Estimates for ideal, clean interfaces

Crystal & Theory & Remark & Result \\
\hline
P6/mmm ScB2(10-11) on P63/mmc Ti3Al(10-10) & ML-estimated r2SCAN+rVV10 & - & work of separation per unit area 3.68 J/m^2 \\
Im-3m V(110) on Cmcm ZrSi2(001) & ML-estimated r2SCAN+rVV10 & - & work of separation per unit area 3.89 J/m^2 \\
rhombohedral BaTiF$_6$(01$\bar{1}$2) covered by cubic V$_3$Sb(100) & ML-estimated r2SCAN+rVV10 & this method failed a lab check: work of separation & work of separation per unit area 1.11 J/m^2 \\
rhombohedral LiPb(10$\bar{1}$1) covered by hexagonal Ru(0001) & ML-estimated r2SCAN+rVV10 & - & work of separation per unit area 2.42 J/m^2 \\
hexagonal CaAgP(10$\bar{1}$0) covered by trigonal Ge$_2$Sb$_2$Te$_5$(0001) & ML-estimated r2SCAN+rVV10 & - & work of separation per unit area 0.85 J/m^2 \\
Fd-3m LuIr2(111) on P63/mmc Ti2GaN(0001) & ML-estimated r2SCAN+rVV10 & - & work of separation per unit area 5.88 J/m^2 \\
tetragonal PdHg(101) covered by orthorhombic V$_6$Si$_5$(010) & ML-estimated r2SCAN+rVV10 & - & work of separation per unit area 2.77 J/m^2 \\
Fm-3m Co(100) on I4/mmm MoSi2(110) & ML-estimated r2SCAN+rVV10 & - & work of separation per unit area 4.25 J/m^2 \\
rhombohedral BaGeF$_6$(10$\bar{1}$0) covered by B2 HoRh(100) & ML-estimated r2SCAN+rVV10 & this method failed a lab check: work of separation & work of separation per unit area 1.48 J/m^2 \\
Fm-3m LuS(100) on I4/mmm Sr3Ti2O7(001) & ML-estimated r2SCAN+rVV10 & this method failed a lab check: work of separation & work of separation per unit area 2.07 J/m^2 \\
Cmcm YSi(111) on Fm-3m Cu(100) & ML-estimated r2SCAN+rVV10 & - & work of separation per unit area 2.45 J/m^2 \\
Pm-3m FeNi3(110) on Cmc21 K2S3(100) & ML-estimated r2SCAN+rVV10 & this method failed a lab check: work of separation & work of separation per unit area 1.98 J/m^2 \\
cubic RbBr(100) covered by tetragonal TiAl$_3$(101) & ML-estimated r2SCAN+rVV10 & this method failed a lab check: work of separation & work of separation per unit area 0.36 J/m^2 \\
Zr(0001)/Al-terminated 211 MAX-type Ti$_2$AlC(0001) & ML-estimated r2SCAN+rVV10 & this method has passed no lab check, and failed one on pairs that react & interface separation energy 3.38 J/m^2 \\
cubic LaMg(110) covered by orthorhombic Hf$_3$AlN(021) & ML-estimated r2SCAN+rVV10 & - & work of separation per unit area 2.5 J/m^2 \\
orthorhombic V$_2$MoO$_8$(010) covered by CsCl-type TlCl(110) & ML-estimated r2SCAN+rVV10 & - & work of separation per unit area 0.61 J/m^2 \\
tetragonal Cs$_2$HgO$_2$(101) covered by hexagonal LaCu$_2$(10$\bar{1}$0) & ML-estimated r2SCAN+rVV10 & this method failed a lab check: work of separation & work of separation per unit area 1.78 J/m^2 \\
antifluorite Na$_2$Te(110) covered by bcc K(100) & ML-estimated r2SCAN+rVV10 & this method failed a lab check: work of separation & work of separation per unit area 0.29 J/m^2 \\
Pm-3n W(100) on P21/m NbSe3(001) & ML-estimated r2SCAN+rVV10 & - & work of separation per unit area 2.79 J/m^2 \\
Pm-3m Fe4N(111) on P-31c Ti6O(0001) & ML-estimated r2SCAN+rVV10 & - & work of separation per unit area 5.44 J/m^2 \\
cubic LaRu$_2$(100) covered by fluorite-type PtIn$_2$(111) & ML-estimated r2SCAN+rVV10 & - & work of separation per unit area 2.35 J/m^2 \\
rhombohedral KBrO$_3$(11$\bar{2}$0) covered by rhombohedral SnSb$_2$Te$_4$(0001) & ML-estimated r2SCAN+rVV10 & - & work of separation per unit area 0.22 J/m^2 \\
tetragonal Ba$_2$ZrO$_4$(001) covered by cubic CsCl(100) & ML-estimated r2SCAN+rVV10 & - & work of separation per unit area 0.36 J/m^2 \\
tetragonal TiAlN$_2$(001) [rock salt (100)] covered by fcc Al(110) & ML-estimated r2SCAN+rVV10 & - & work of separation per unit area 1.39 J/m^2 \\